# A fitted model's guesses for materials that may not exist (not calculations)

CeCo9Ga4 [I4/mcm] by ML-r2SCAN → estimated band gap 0.00 eV
Mg3La on Si(111), with segregated Zn by ML-r2SCAN with HSE06 band edges (remark: this method failed a lab check) → barrier height Φ_Bn 0.39 eV
orthorhombic Sr3AlN3 (strontium aluminum nitride) [Cmce], (221) slab, from the bulk band edges by ML-HSE06 → VBM depth below vacuum 2.49 eV
Pd(001)/SnO(001) stack by ML-r2SCAN+rVV10 with HSE06 band edges → barrier height Φ_Bn 0.01 eV